Crystal; Space group; Case; Functional; Remark; Ionization potential [eV]
tetragonal CuAlSi2As4(100); No. 82; from the bulk band edges; ML-r²SCAN; -; 5.05
orthorhombic ZnHf2O5(010); No. 63; from the bulk band edges; ML-HSE; -; 8.27
tetragonal Ag2HgGeS4(110); No. 121; from the bulk band edges; ML-r²SCAN; -; 6.01
triclinic Ba5Zr2N6(111); No. 2; from the bulk band edges; ML-HSE; -; 2.16
orthorhombic BaIn2Te2O2(120); No. 66; from the bulk band edges; ML-HSE; -; 5.57
tetragonal NaLaMn2As2O(001); No. 129; from the bulk band edges; ML-HSE; -; 3.04
CoAs2; P21/c; (010) surface, from the bulk band edges; ML-r²SCAN; -; 5.29
monoclinic NiScF5(100); No. 15; from the bulk band edges; ML-HSE; -; 9.40
Be7BO7N; P3m1; (0001) surface, from the bulk band edges; ML-r²SCAN; -; 7.07
monoclinic SnTeO5(11-2); No. 15; from the bulk band edges; ML-HSE; -; 9.11
orthorhombic FrScF4(010); No. 63; from the bulk band edges; ML-r²SCAN; -; 7.03
tetragonal zinc tetracyanoplatinate(100); No. 132; from the bulk band edges; ML-HSE; -; 8.74
trigonal OsC3O3Cl2(11-20); No. 144; from the bulk band edges; ML-HSE; -; 7.81
orthorhombic barium thioaluminate(010); No. 66; from the bulk band edges; ML-HSE; -; 4.83
monoclinic Ba2ScSbO6(10-1); No. 14; from the bulk band edges; ML-HSE; -; 6.90
orthorhombic Cd2ZnTe2O(110); No. 36; from the bulk band edges; ML-r2SCAN+rVV10; -; 5.47
tetragonal BaAl2Se4(312); No. 97; from the bulk band edges; ML-r2SCAN+rVV10; -; 6.18
monoclinic Y(SeO3)F(100); No. 11; from the bulk band edges; ML-HSE; -; 8.28
rhombohedral Hg5SeS4(0001); No. 160; from the bulk band edges; ML-HSE; -; 5.77
InGa15N16; Im-3m; (111) surface, from the bulk band edges; ML-r²SCAN; -; 5.56
orthorhombic Ca3AlP3(001); No. 62; from the bulk band edges; ML-r²SCAN; -; 2.63
monoclinic CoAl(BO3)2(10-1); No. 5; from the bulk band edges; ML-r²SCAN; -; 7.84
rhombohedral CsPrSe2(01-18); No. 166; from the bulk band edges; ML-r2SCAN+rVV10; 4f levels left out; 4.60
TaSnLaO6; Ccce; (001) surface, from the bulk band edges; ML-HSE; -; 6.47
orthorhombic Sr3In2P4(100); No. 58; from the bulk band edges; ML-HSE; -; 3.62
alpha-lithium metaborate(10-2); -; from the bulk band edges; ML-r²SCAN; -; 6.89
monoclinic NaSiB3O7(100); No. 4; from the bulk band edges; ML-HSE; -; 8.26
monoclinic Rb2NaRh(CO)6(010); No. 14; from the bulk band edges; ML-HSE; -; 6.19
monoclinic BaBiBS4(20-1); No. 12; from the bulk band edges; ML-HSE; -; 5.90
trigonal TlPbGaF6(10-11); No. 149; from the bulk band edges; ML-HSE; -; 7.62
trigonal KFeSi3O8(01-12); No. 143; from the bulk band edges; ML-HSE; -; 8.17
ScInMo2O8; P-3m1; (01-12) surface, from the bulk band edges; ML-HSE; -; 7.67